Rough figures, taken from calculations and perturbed at random.

Q: What is the approximate HSE06 migration barrier (in all three dimensions) for Au diffusing interstitially in Ge (Fd3̄m, cubic, diamond-cubic, 1+ charge state)? A: 0.34 eV.
In this work, the migration barrier (in all three dimensions) for diffusion of Y-site Sc via Y vacancies in O₃Y₂ (Ia3̄, cubic, bixbyite, 3- charge state) at the approximate r²SCAN level is 2.71 eV.
System: Sn diffusing interstitially in GaInO₄Zn (P2/m, monoclinic, ordered crystalline, 2+ charge state) (remark: r2SCAN's barrier changed by -0.48 eV from the smaller supercell to the larger, so it may not be converged in the cell's size; In r2SCAN a form with the displaced host atom further from the guest, or the host further rearranged, lies up to 0.3 eV below the lowest compact form); functional: approximate r²SCAN; migration barrier (along [0 1 0]): about 1.03 eV.
The approximate HSE06 result for the migration barrier (within the (0 0 1) plane) of Ar diffusing interstitially in La₂O₃ (P3̄m1, trigonal, hexagonal, neutral charge state) is 0.45 eV.
The predicted migration barrier (within the (0 0 1) plane) for W diffusing interstitially in BeO (P6₃mc, hexagonal, wurtzite, 2+ charge state, unpaired electrons: 2), using approximate HSE06, is about 1.60 eV.
Estimated migration barrier (along [0 1 0]) for K diffusing interstitially in HfO₂ (P2₁/c, monoclinic, monoclinic, 1+ charge state) (approximate HSE06): about 1.71 eV.
Density functional theory with approximate r²SCAN puts the migration barrier (within the (0 0 1) plane) for Cr migration by the interstitial mechanism in AlN (P63mc, wurtzite, charge 0) (remark: At the highest saddle the closed shell isn't the lowest electronic state; If the spin changes on the way, to 4 unpaired electrons, the barrier in r2SCAN could be as low as 1.31 eV; If the spin changes on the way, to 4 unpaired electrons, the barrier in HSE06 could be as low as 1.23 eV; If the spin changes on the way, to 2 unpaired electrons, the barrier in r2SCAN in the smaller cell could be as low as 1.58 eV) at 2.45 eV.
Estimated migration barrier (in all three dimensions) for N diffusing interstitially in SZn (F4̄3m, cubic, zinc-blende, 1+ charge state, unpaired electrons: 2) (remark: If the spin changes on the way, to 0 unpaired electrons, the barrier in r2SCAN could be as low as 1.32 eV; If the spin changes on the way, to 0 unpaired electrons, the barrier in HSE06 could be as low as 1.35 eV; In r2SCAN, in the smaller cell, this record's own spin lies at only 1.59 eV at the highest saddle of the path with 0 unpaired electrons) (approximate r²SCAN): 1.6 eV.
For a system consisting of S diffusing interstitially in N₄Si₃ (P6₃/m, hexagonal, β-phase, 2- charge state), the approximate r²SCAN migration barrier (along [0 0 1]) is 0.3 eV.
The approximate HSE06 functional places the migration barrier (within the (0 0 1) plane) for B diffusing interstitially in Se₂W (P6₃/mmc, hexagonal, bulk 2H, 1+ charge state) at about 1.2 eV.
The approximate r²SCAN prediction for the migration barrier (in all three dimensions) of diffusion of Cd-site Mg via Cd vacancies in CdTe (F4̄3m, cubic, zinc-blende, 2- charge state) is about 0.6 eV.
Estimated migration barrier (in all three dimensions) for Ge diffusing interstitially in CdTe (F4̄3m, cubic, zinc-blende, 2+ charge state) (approximate HSE06): 1.44 eV.
